formula, symmetry, system, theory, remark, result
amorphous Ge13Si8Te72Se7, -, -, ML-r²SCAN+rVV10, a learned potential made the glass, density 5.1 g/cm³
orthorhombic Ca1 Cs1 Nd1 Te3(001), "Pmmn, #59", from the bulk band edges, ML-r2SCAN, 4f levels left out, ionization energy 2.7 eV